# Learned estimates of DFT results for known or invented materials (not first-principles results)

[ML-DFT-r2SCAN] Pr2ZrNi2Pd2Sb4 (space group Pm, monoclinic): resistivity times mean free path along best axis = 24.2 ×10⁻¹⁶ Ω m²